A fitted model's guesses for known or invented materials (not first-principles results)

TlF(001) [Pbcm] deposited on AgGaSe$_2$(101) [I$\bar{4}$2d] | ML-r2SCAN+rVV10 with HSE06 band edges | conduction band step from the substrate to the film 0.92 eV
F-43m TiPtGe(110) on F-43m BP(100) | ML-r2SCAN+rVV10 with HSE06 band edges | conduction band step from the substrate to the film -0.23 eV
F-43m GaAs(110) on I-4 ZnIn2Se4(100) | ML-r2SCAN+rVV10 with HSE06 band edges | conduction band step from the substrate to the film 0.43 eV
F-43m CdS(110) on P63mc ZnO(0001)A | ML-r2SCAN+rVV10 with HSE06 band edges | conduction band step from the substrate to the film 0.21 eV